Rough figures, taken from calculations and perturbed at random

* BN (space group F-43m), Mg_B-V_N complex: approximate HSE06 energy of the +1/0 transition above the valence band top 1.01 eV
* wurtzite GaN, beryllium replacing a gallium atom paired with lithium in place of one gallium atom: approximate HSE06 (remark: the host may rearrange around Be_Ga–Li_Ga(0)) thermodynamic charge transition level (0/-2) from the valence band 1.18 eV